Machine-learning estimates, not calculations

estimated r2SCAN+rVV10 gives Pm-3n Nb3Pt(110) on Ia-3 Ho2O3(110) (remark: this method failed a lab check: work of separation) a work of separation per unit area of 2.5 J/m2.

estimated r2SCAN+rVV10 gives a film of Ba3SnO(100) on IrSi(011) a work of separation per unit area of 2.1 J/m2.

estimated r2SCAN+rVV10 gives a film of TaNi2(112) on Pt5Se4(001) a work of separation per unit area of 2.7 J/m2.

estimated r2SCAN+rVV10 predicts that I41/amd Sn(110) on Pnma GeSe(100) (remark: this method failed a lab check: work of separation) has a work of separation per unit area of 0.5 J/m2.

estimated r2SCAN+rVV10 predicts that a film of Hf2Si(001) on Rb2S5(001) (remark: this method failed a lab check: work of separation) has a work of separation per unit area of 4.1 J/m2.

estimated r2SCAN+rVV10 gives a film of TaSe3(10-2) on Ta3Al2C(110) a work of separation per unit area of 1.9 J/m2.

estimated r2SCAN+rVV10 gives a film of CrB4(101) on CsPbF3(100) (remark: this method failed a lab check: work of separation) a work of separation per unit area of 0.6 J/m2.

estimated r2SCAN+rVV10 predicts that a film of Hf3Al3C5(0001) on NiSi(111) has a work of separation per unit area of 3.7 J/m2.

estimated r2SCAN+rVV10 predicts that a film of YB6(111) on NdB6(111) has a work of separation per unit area of 3 J/m2.

estimated r2SCAN+rVV10 gives a film of Sr(10-11) on Cu3Al(001) a work of separation per unit area of 2 J/m2.

estimated r2SCAN+rVV10 predicts that a film of Ru(0001) on Ra(100) has a work of separation per unit area of 1.7 J/m2.

estimated r2SCAN+rVV10 gives a film of PtSn2(110) on NaLuS2(0001) (remark: this method failed a lab check: work of separation) a work of separation per unit area of 0.4 J/m2.